Properties predicted by machine learning for real and hypothetical materials (not simulated directly)

When Ba3La5Ga3Sb2O20 (space group P212121) is calculated with ML-r2SCAN meta-GGA, the mean electron effective mass is 0.55 electron masses.
We ran ML-r2SCAN meta-GGA on LaC2ClO6 (space group C2/c) and found that its mean electron effective mass is 10.8 electron masses.
When CaSrPO₄ (space group P2₁/m, #11) is calculated with ML-r2SCAN meta-GGA, the mean electron effective mass is 1.19 electron masses.
We ran ML-r2SCAN+rVV10 on Fe3SnGe4Pb7I21 (space group P-31m) and found that its mean electron effective mass is 2.03 electron masses.
When calcium plutonium zinc sulfide (Ca₉Pu₈Zn₃S₂₈) (space group I4/mmm, #139) is calculated with ML-r2SCAN+rVV10, the mean electron effective mass is 10.8 electron masses.
We ran ML-r2SCAN meta-GGA on CsEuSe₂O₈ (space group P3̄, #147) and found that its mean electron effective mass is 19.8 electron masses.
When rubidium copper mercury fluoride (Rb₂CuHgF₈) (space group P1̄, #2) is calculated with ML-r2SCAN meta-GGA, the mean electron effective mass is 16.1 electron masses.
We ran ML-r2SCAN meta-GGA on thulium vanadium oxide (TmV₃O₉) (space group C2/c, #15) and found that its mean electron effective mass is 2.49 electron masses.